Estimated by a model fitted to DFT

bixbyite In2O3, Zn-on-In substitution with a single Te atom replacing O as its nearest neighbour | ML-HSE06 | binding energy (positive if they attract) (Te_O(+4) + Zn_In(+1) → Te_O–Zn_In(+5)): 3.81 eV
4H-SiC, extra, interstitial hydrogen atom beside a Cl_i interstitial | estimated HSE06 | binding energy (attraction positive) for Cl_i(-1) + H_i(-1) → Cl_i–H_i(-2): 0.09 eV